compound & symmetry & system & method & remark & result \\
\hline
monoclinic CaMnO(SeO₃) & P2₁/c, monoclinic & - & ML-r2SCAN+U & - & formation energy -2.0 eV per atom \\
rhombohedral CsAuCd₂ & R3m, rhombohedral & (0001) face & ML-PBEsol & - & surface energy 0.2 J/m2 \\
NaNb3O8 & Cmcm & W on Nb's site & ML-HSE06 & further charges may be stable & (1+/0) CTL above the VBM 3.6 eV \\
orthorhombic InAl₄P₅ & Imm2, orthorhombic & native phosphorus interstitial, in the growth regime where the defect forms most readily & ML-r2SCAN with HSE06 band edges & further charges may be stable & E_form (E_F at midgap) 3.2 eV \\
monoclinic BaGa₇ & C2/m, monoclinic & - & ML-LDA & - & bulk modulus B_0 59 GPa \\
trigonal Ac₂H₂TeSe & P3̄m1, trigonal & nitrogen interstitial defect & an ML model of the study of a defect (r2SCAN, against HSE06's band edges) & further charges may be stable & ΔE_f of the defect at midgap under optimal growth conditions for its formation 3.4 eV \\
Ca4OF6 & P42/nmc & - & ML-r2SCAN & - & electronic dielectric permittivity ε_el (r2SCAN meta-GGA) 2.3 \\
monoclinic TiB₂O₅ & P2₁/c, monoclinic & substitutional nitrogen impurity at the oxygen site & ML-r2SCAN with HSE06 band edges & further charges may be stable & acceptor ionization energy (0/1−) 2.1 eV \\